These calculated values have been blurred a little, so none is exact.

We report the approximate PBE0 transition level above valence band (+1/0) for a pair made of Hf substituting for Al and Mg substituting for Al in theta-Al2O3 (C2/m, #12) as about 0.3 eV.
Using approximate DFT-r2SCAN, we find that the transition level above valence band (0/-2) for a pair made of S substituting for O and a vacant Si site in alpha-quartz SiO2 (P3221, #154) is about 4.15 eV.
Density functional theory with approximate DFT-HSE06 puts the transition level above valence band (+1/0) for a pair made of La substituting for Hf and Y substituting for Hf in HfO2 (Pca21, #29) (remark: the host may rearrange around La_Hf–Y_Hf(+1)) at about 0.5 eV.
Within approximate DFT-HSE06, the transition level above valence band (+1/0) for F on S's site next to W on Mo's site in 2H-MoS2 (P63/mmc) comes to 0.16 eV.
The table lists the approximate DFT-HSE06 transition level above valence band (+1/-1) for a pair made of Si substituting for Hf and H at an interstitial site in ZrHfO4 (Pc, #7, ordered alloy) as about 3.95 eV.
As for Si substituting for B in BN (F-43m, #216), the transition level above valence band (+1/-1) with approximate DFT-r2SCAN comes out at about 5.0 eV.
With the approximate DFT-HSE06 functional, the transition level above valence band (+1/0) for a pair made of B substituting for Si and P substituting for Si in sinoite (Si2N2O) works out to about -0.43 eV.
For a pair made of Sn substituting for In and a vacant In site in cubic In2O3 (remark: the host may rearrange around Sn_In–v_In(+1)), the transition level above valence band (+1/-2) expected from approximate PBE0 is 2.17 eV.
Approximate DFT-HSE06 predicts the transition level above valence band (0/-2) for a pair made of Mg substituting for Hf and Sr substituting for Hf in monoclinic HfO2 (remark: the host may rearrange around Mg_Hf–Sr_Hf(0); the host may rearrange around Mg_Hf–Sr_Hf(-2)) to be about 1.34 eV.
Turning to a pair made of Si substituting for B and a vacant B site in hexagonal BN, the approximate DFT-r2SCAN transition level above valence band (-1/-2) amounts to about 3.18 eV.
Result for a pair made of a vacant S site and a vacant W site in 2H-WS2 (P63/mmc, #194) (remark: a lower state of v_S–v_W(-1) may be missing), approximate DFT-HSE06 level, transition level above valence band (0/-1): about 0.39 eV.
Approximate DFT-HSE06 transition level above valence band (+1/0) for a pair made of F substituting for O and a vacant Be site in bromellite (BeO): 1.47 eV.
Approximate DFT-r2SCAN transition level above valence band (+1/0) for N substituting for O in zircon (ZrSiO4): 0.73 eV.
